Machine-learning estimates, not calculations

monoclinic HfO2 (space group P21/c), Ni on Hf's site next to Te on O's site by ML-estimated HSE => binding energy (positive if they attract) (Ni_Hf(-2) + Te_O(0) → Ni_Hf–Te_O(-2)) 1.57 eV
α-GaN, C–C complex (C(i)–C(N)) by ML-predicted HSE => binding energy (positive if they attract) (between neutral defects) 2.76 eV
θ-Al2O3 (space group C2/m), Mg on Al's site next to interstitial Ni by ML-HSE => binding energy (positive if they attract) (Mg_Al(-1) + Ni_i(0) → Mg_Al–Ni_i(-1)) 0.33 eV
4H-SiC (space group P63mc), O on C's site next to Pt on C's site by surrogate HSE => binding energy (positive if they attract) (between neutral defects) 2.05 eV